Approximate values: calculated results with some random noise added.

Modelling a N interstitial next to substitutional S on the O site in m-HfO₂ (remark: S_O–N_i(-1) can rearrange into a lower defect; S_O–N_i can rearrange into a lower defect; a level of S_O–N_i may be missing) with approximate HSE06, one finds that the metastable trap level Et − Ev (-/2-) is 3.88 eV.
The approximate r²SCAN result for the metastable trap level Et − Ev (-/2-) of substitutional F on the O site next to substitutional C on the Al site in corundum (Al₂O₃) (remark: C_Al–F_O can rearrange into a lower defect) is about 4.2 eV.
System: substitutional Mg on the In site next to substitutional C on the O site in c-In₂O₃ (remark: C_O–Mg_In(+3) has rearranged away from the named sites); functional: approximate PBE0; metastable trap level Et − Ev (4+/3+): about 2.46 eV.
The approximate HSE06 prediction for the metastable trap level Et − Ev (5+/4+) of a H interstitial next to substitutional N on the O site in bixbyite Sc₂O₃ (remark: N_O–H_i(+5) may not be converged) is about 1.41 eV.
The table lists the approximate r²SCAN metastable trap level Et − Ev (3+/2+) for substitutional Sn on the Zn site next to substitutional Ga on the Zn site in wurtzite ZnO as about 1.27 eV.
Approximate HSE06 metastable trap level Et − Ev (+/0) for substitutional La on the Hf site next to substitutional C on the O site in ZrHfO₄ (Pc, ordered alloy): 2.95 eV.
Our approximate PBE0 estimate of the metastable trap level Et − Ev (+/0) for substitutional F on the O site in zircon (ZrSiO₄) is about 5.69 eV.
Within approximate r²SCAN, the metastable trap level Et − Ev (-/2-) for substitutional P on the Si site next to substitutional B on the Si site in α-quartz SiO₂ (remark: the host may rearrange around B_Si–P_Si(-2)) comes to about 5.9 eV.
For substitutional Zr on the In site next to substitutional C on the O site in bixbyite In₂O₃, approximate PBE0 gives the metastable trap level Et − Ev (+/0) as about 3.08 eV.
Within the approximate r²SCAN approximation, the metastable trap level Et − Ev (3+/2+) for C on O's site next to S on O's site in monoclinic HfO2 (P21/c) (remark: a level of C_O–S_O may be missing) takes the value 1.72 eV.
Result for Cl on O's site next to N on O's site in α-Al2O3 (R-3c), approximate HSE06 level, metastable trap level Et − Ev (3+/2+): 0.3 eV.
We report the approximate HSE06 metastable trap level Et − Ev (2-/3-) for substitutional Si on the Hf site next to substitutional Al on the Hf site in monoclinic HfO₂ (remark: some electrons of Al_Hf–Si_Hf(-3) may be the host's own) as 5.45 eV.
With the approximate r²SCAN functional, the metastable trap level Et − Ev (5+/4+) for substitutional C on the O site next to substitutional Ba on the Hf site in baddeleyite-type HfO₂ (remark: the host may rearrange around Ba_Hf–C_O(+4); Ba_Hf–C_O(+4) may not be converged) works out to about -0.38 eV.
In the approximate HSE06 description of substitutional Ga on the Si site next to substitutional As on the Si site in quartz (SiO₂) (P3₂21), the metastable acceptor ionization energy (0/-) is about 5.5 eV.
Applied to a Te vacancy defect next to substitutional P on the Te site in ZnTe (F4̄3m) (remark: P_Te–v_Te can rearrange into a lower defect), approximate HSE06 gives the metastable trap level Et − Ev (+/0) as about 2.38 eV.
At the approximate HSE06 level, the metastable trap level Et − Ev (3+/2+) for Al on Zr's site next to Cl on O's site in monoclinic ZrO2 (P21/c) is 0.10 eV.
Method: approximate HSE06; property: metastable trap level Et − Ev (+/0); structure: substitutional F on the O site next to substitutional Al on the Mg site in MgO (Fm3̄m); value: 6.0 eV.
What does approximate HSE06 give for the metastable trap level Et − Ev (2+/+) of substitutional Fe on the Ga site next to substitutional C on the N site in wurtzite GaN (P6₃mc)? -0.09 eV.
